Surrogate-model predictions

orthorhombic niobium monoboride (001)/trigonal tin disulfide (0001) interface | surrogate r2SCAN+rVV10 (remark: this method failed a lab check: work of separation) | work of separation per unit area: 2.44 J/m2
Pnnm InS(010) on R-3m MgAl2Se4(0001) | surrogate r2SCAN+rVV10 | work of separation per unit area: 0.23 J/m2
Fm-3m Pt(100) on P63/mmc Mg(10-10) | surrogate r2SCAN+rVV10 | work of separation per unit area: 4.55 J/m2
hexagonal SrAgP(10-12)/orthorhombic germanium selenide (100) interface | surrogate r2SCAN+rVV10 | work of separation per unit area: 0.87 J/m2
P42/mmc PtS(100) on R-3m RbTmS2(0001) | surrogate r2SCAN+rVV10 | work of separation per unit area: 0.78 J/m2
CrB-type nickel monoboride (111)/antifluorite diiridium phosphide (100) interface | surrogate r2SCAN+rVV10 | work of separation per unit area: 5.32 J/m2
orthorhombic Ba2ZnSb2(010)/cubic potassium chloride (100) interface | surrogate r2SCAN+rVV10 | work of separation per unit area: 0.28 J/m2
Cmc21 K2Se3(110) on R-3m RbTmS2(10-14) | surrogate r2SCAN+rVV10 | work of separation per unit area: 0.35 J/m2
α-Al(111)/cubic PtSn2(111) interface | surrogate r2SCAN+rVV10 | work of separation per unit area: 1.3 J/m2
tetragonal pentatantalum trisilicide (101)/α-Cr2O3(01-12) interface | surrogate r2SCAN+rVV10 (remark: this method failed a lab check: work of separation) | work of separation per unit area: 2.8 J/m2
bcc potassium(110)/α-W(110) interface | surrogate r2SCAN+rVV10 | work of separation per unit area: 1.16 J/m2
B2 HoRh(110)/bcc sodium(100) interface | surrogate r2SCAN+rVV10 | work of separation per unit area: 0.96 J/m2